## orthorhombic BaTiO3(010) covered by cubic CoSi2(110)
ML-r2SCAN+rVV10 results
d_min (film–substrate): 1.71 Å

## trigonal CaMg2As2(0001) covered by cubic PtAl(100), lattice match 2
ML-r2SCAN+rVV10 results
d_min (film–substrate): 2.53 Å

## hexagonal MoSe2(0001) covered by trigonal SrSb2O6(11-20)
ML-r2SCAN+rVV10 results
d_min (film–substrate): 2.92 Å

## Fd-3m Bi2Ru2O7(110) on R-3m Pt3Te4(0001)
ML-r2SCAN+rVV10 results
d_min (film–substrate): 2.68 Å

## trigonal SiO2(10-10) covered by cubic Bi4Si3O12(110)
ML-r2SCAN+rVV10 results
d_min (film–substrate): 1.63 Å

## orthorhombic GdAlO3(110) covered by tetragonal Y2BiO2(001), lattice match 2
ML-r2SCAN+rVV10 results
d_min (film–substrate): 2.30 Å

## P63/mmc Mg(0001) on Fm-3m Pt(100)
ML-r2SCAN+rVV10 results
d_min (film–substrate): 2.54 Å

## monoclinic La2Si2O7(011) covered by tetragonal NbTe4(111)
ML-r2SCAN+rVV10 results
d_min (film–substrate): 2.77 Å

## cubic CaS(100) covered by cubic HfO2(111)
ML-r2SCAN+rVV10 results
d_min (film–substrate): 2.35 Å

## hexagonal AlN(11-20) covered by cubic PbS(100), lattice match 2
ML-r2SCAN+rVV10 results
d_min (film–substrate): 2.33 Å

## trigonal BaMg2P2(10-11) covered by hexagonal BN(0001)
ML-r2SCAN+rVV10 results
d_min (film–substrate): 2.92 Å

## tetragonal Mo2B(211) covered by orthorhombic ScAlN2(100) [wurtzite (11-20)]
ML-r2SCAN+rVV10 results
d_min (film–substrate): 1.86 Å